AlGa$_3$N$_4$ in P3m1
functional: ML-G₀W₀@HSE06 with spin-orbit coupling
estimated band gap: 4.16 eV

MnLi$_2$Te$_2$ in P$\bar{3}$1c
functional: ML-GW (G₀W₀@r2SCAN)
estimated band gap: 2.83 eV

ThSnSe3 in Cmcm
functional: ML-DFT-HSE06
estimated band gap: 1.09 eV

Sn$_3$IrTe in P4/nmm
functional: ML-DFT-HSE06
estimated band gap: 0.00 eV

C$_{20}$O$_{15}$PN$_2$Sn in C2/c
functional: ML-DFT-HSE06
estimated band gap: 1.24 eV

BiRaO$_3$ in I4/m
functional: ML-DFT-HSE06
estimated band gap: 0.10 eV

C$_{17}$K$_{13}$F$_3$O$_2$Se in P6$_3$/m
functional: ML-DFT-HSE06
estimated band gap: 2.85 eV

Al$_5$Bi$_2$LaS$_{12}$ in I4$_1$/acd
functional: ML-DD-RSH-CAM with spin-orbit coupling
estimated band gap: 3.03 eV